{"compound": "In₄LaY", "space_group": "Imm2", "method": "ML-DFT-r2SCAN", "maximum plasma frequency [eV]": 3.67}